amorphous Ga–Te–S (35 at.% Ga, 39 at.% Te and 26 at.% S)
functional: ML-r2SCAN with HSE06's shift
remark: a learned potential made the glass; this method failed a lab check
predicted Tauc gap: 1.05 eV